Properties predicted by machine learning for real and hypothetical materials:

Ca₃In₂PdZn₃ (No. 187) by ML-r2SCAN meta-GGA -> reflectance (450 nm) 56.1 %
MgMnAsO6 (P-31c) by ML-r²SCAN+U -> reflectance (450 nm) 16.7 %
CeCo₂Ir₂ (No. 129) by ML-r2SCAN meta-GGA -> reflectance (450 nm) 58.6 %
Mg₂Rh₃Zn₃ (No. 47) by ML-r2SCAN meta-GGA -> reflectance (450 nm) 50.0 %
Cu₃Pr₃Pt₂Zn₄ (No. 216) by ML-r2SCAN meta-GGA -> reflectance (450 nm) 48.1 %
CaSe₂Sn₂ (No. 166) by ML-r²SCAN+rVV10 -> reflectance (450 nm) 43.4 %
La6Ni2IrRu2Rh (P-6m2) by ML-r2SCAN meta-GGA -> reflectance (450 nm) 54.0 %
AgAuMg₆ (No. 187) by ML-r2SCAN meta-GGA -> reflectance (450 nm) 80.0 %